Estimates for ideal, clean interfaces

compound, functional, remark, work of separation [J/m²]
Fd-3m ZrW2(110) on R-3m RbLaS2(10-14), ML-r²SCAN+rVV10, this method failed a lab check: work of separation, 1.66
cubic Pd3Sn(100) deposited on orthorhombic Hf3AlN(001), ML-r²SCAN+rVV10, -, 4.59